# Machine-learning estimates for known or invented materials

Ca2BeSi2O7 (space group P-42_1m), Si–Be antisite pair, charge: 0
functional: ML-r²SCAN
energy to exchange two nearby atoms: 1.63 eV

Ca2Sn3O8 (space group C2/m), Ca–Sn antisite pair, charge: 0
functional: ML-r²SCAN
energy to exchange two nearby atoms: 2.38 eV

AgAuS2 (space group C2/m), Ag–Au antisite pair, charge: 0
functional: ML-r²SCAN
energy to exchange two nearby atoms: 0.43 eV

BaMn3S4 (space group Ama2), Mn–Ba antisite pair, charge: 0
functional: ML-r²SCAN
energy to exchange two nearby atoms: 2.88 eV

RuTe2 (ruthenium ditelluride) (space group R3m), Ru–Te antisite pair, charge: 0
functional: ML-r²SCAN+rVV10
energy to exchange two nearby atoms: 4.46 eV

Ba2MgB6O12 (space group R-3), Ba–Mg antisite pair, charge: 0
functional: ML-r²SCAN+U
energy to exchange two nearby atoms: 3.44 eV

CaCuSnS2 (space group Pm), Ca–Sn antisite pair, charge: 0
functional: ML-r²SCAN
energy to exchange two nearby atoms: 0.44 eV

Ti3Cu13Bi2Pd12 (space group R3), Cu and Ti on each other's sites, charge: 0
functional: ML-r²SCAN
energy to exchange two nearby atoms: 0.14 eV